Machine-learning estimates, not calculations

crystal	case	method	result
4H-silicon carbide	Ga(C)–B(C) center	ML-HSE06	binding energy (positive if they attract) (B_C(-1) + Ga_C(-1) → B_C–Ga_C(-2)) -0.44 eV
low quartz (silica)	O(i)–Cr(i) center	estimated HSE06	binding energy (positive if they attract) (Cr_i(0) + O_i(-2) → Cr_i–O_i(-2)) 0.81 eV